Predictions of a model fitted to DFT for known or invented materials (not first-principles results).

Th2TiTaAl3 (space group P6mm) was studied in ML-r2SCAN, quasi-harmonic to first order, where its mean linear thermal expansion at 300 K by r2SCAN equals 8.6 10⁻⁶/K.
ZnRh (space group P213) was studied in ML-PBEsol with spin–orbit coupling, where its resistivity at 300 K equals 27.7 μΩ cm.
Ni8Ga4ScZr2Nd (space group P-6m2) was studied in ML-DFT (r2SCAN), where its formation energy equals -0.57 eV/atom.
Within ML-r2SCAN+rVV10 with HSE06 band edges, monolayer BiOI/W(100) (remark: this method failed a lab check) is found to have an electron barrier of -0.70 eV.
BiBS3O12 (space group C2/c) was studied in ML-DFT (r2SCAN), where its electron effective mass equals 3.5 m_e.
Within an ML model of the study of adsorption in HSE06+D4 (starting from r2SCAN's structures), the (001) facet of RuVLiGe (space group F-43m) is found to have an adsorption energy of S by HSE06+D4 of -3.05 eV.
Within ML-DFT (r2SCAN), the (10-11) facet of PtRu2CuLa6 (space group R3m) is found to have a work function of 2.59 eV.
A Mg monovacancy in ordered MgSn0.5Ge2.5Se6 (space group P312) was studied in ML-r2SCAN with HSE06 band edges (remark: further charges may be stable), where its transition level above valence band (0/-1) equals 0.41 eV.
Within ML-DFT (r2SCAN), ordered Ta3Te0.5Se1.5Rh (space group C2/m) is found to have a bulk modulus of 83 GPa.
Within ML-DFT (r2SCAN), crystalline Nb3HfC4 on amorphous Al2O3 (remark: a learned potential made the glass) is found to have a unrelaxed work of separation of 1.28 J/m².
monolayer WSi2N4/PdTe2 was studied in ML-r2SCAN+rVV10 with HSE06 band edges (remark: this method failed a lab check), where its electron barrier equals 1.73 eV.
TaN on a BP(001) substrate was studied in ML-DFT (r2SCAN), where its interface energy equals -0.58 J/m².
Within ML-r2SCAN+rVV10, monolayer WSSe (Se side down)/Zr(0001) is found to have a unrelaxed work of separation of 1.70 J/m².
amorphous Te40Ga20S31Se9 was studied in ML-r2SCAN+D3 (remark: a learned potential made the glass), where its estimated gap without tail states equals 1.07 eV.
Si in dilute solid solution in body-centered tetragonal In was studied in ML-DFT (r2SCAN), where its heat of solution from its element equals 1.24 eV.
Within ML-hybrid DFT (HSE06), amorphous As71Al29 oxynitride with 19% N (remark: a learned potential made the glass) is found to have an estimated gap with tail states of 3.75 eV.
Within ML-hybrid DFT (HSE06), a substitutional C impurity at the O site in Mg2P2O7 (space group C2/m) (remark: further charges may be stable) is found to have a transition level above valence band (+1/0) of 2.49 eV.
the interface of GaAs0.875P0.125 with Al0.375Ga0.625P0.9375Sb0.0625, strained to GaAs (001) was studied in ML-HSE06 with spin–orbit coupling (remark: this method failed a lab check), where its hole barrier from the first layer into the second equals 0.32 eV.
Within ML-DFT (r2SCAN), Al2Ca3O6 (space group R-3) (temperature: 300) is found to have a mean lattice thermal conductivity with one isotope of each element at 300 K by the Boltzmann equation in r2SCAN of 2.51 W/(m K).
Within ML-DFT (r2SCAN), TiPtSr2O6 (space group I4/m) is found to have an electron effective mass of 0.47 m_e.
Within ML-r2SCAN+rVV10, the (121) facet of MnPdSr (space group Pnma) is found to have a work function of 3.01 eV.
amorphous Fe75Co20Hf5 was studied in ML-DFT (r2SCAN) (remark: a learned potential made the glass; the modulus is about 15% above a fully relaxed glass's), where its Young's modulus equals 150 GPa.
A dilute Ni solute in Cu (space group Fm-3m) was studied in ML-DFT (r2SCAN), where its heat of solution from its element equals 0.08 eV.
Within ML-DFT (r2SCAN), Cd3SrRb4F12 (space group Im-3m) is found to have a hole mass of 1.18 m_e.
I4/mmm Ca4Bi2O(001) on Fm-3m CaO(100), fit 2 was studied in ML-r2SCAN+rVV10 (remark: this method failed a lab check), where its work of separation equals 0.60 J/m².
Within ML-r2SCAN with HSE06 band edges, LaPt2 on a CdTe(001) substrate (remark: this method failed a lab check) is found to have an electron barrier of 0.05 eV.
amorphous Al0.57Si0.37La0.06O0.842N0.562 was studied in ML-DFT (r2SCAN) (remark: a learned potential made the glass), where its formation energy equals -2.29 eV/atom.
an Os(0001)/YTaO4(010) stack was studied in ML-r2SCAN+rVV10 with HSE06 band edges, where its electron barrier equals 1.35 eV.
La10Cu2Ge20Pd2Pt3Au3 (space group R-3m) was studied in ML-DFT (r2SCAN), where its formation energy equals -0.79 eV/atom.
Within ML-r2SCAN+rVV10 with HSE06 band edges, a rhombohedral SnSb2Te4(0001)/orthorhombic CaTiO3(001) stack is found to have a valence offset (film less substrate) of 2.53 eV.
amorphous 47.1Y2O3·39.7SiO2·13.2TiO2 was studied in ML-DFT (r2SCAN) (remark: a learned potential made the glass), where its formation energy equals -3.47 eV/atom.
RuCa6Rb6Br17Cl5 (space group P1) was studied in ML-r2SCAN+rVV10, where its bulk modulus equals 17.4 GPa.